Estimates, from a fitted model

Columns: ML-estimated linear thermal expansion coefficient [10⁻⁶ K⁻¹]; ML-estimated mean atomic volume [Å³]; ML-estimated formation enthalpy [eV per atom]
Ti3Si0.67Ge0.33C2 | 9.3, 12.1, -0.90
Rb3Al3P4H2O17 | 16.3, 12.4, -2.71
potassium tantalum niobium oxide KTa0.94Nb0.06O3 | 7.3, 12.8, -2.93
cobalt silver selenide CoAgSe2 | 11.7, 19.0, -0.29
chromium iron strontium oxide Cr0.04Fe0.96SrO2 | 13.0, 13.9, -2.33
cesium potassium iron sulfide Cs2K4Fe2S5 | 25.8, 30, -1.22
Cd13Nb2Ni6Rb | 16.4, 18.8, -0.07
Eu2HoScO6 | 8.0, 13.5, -3.72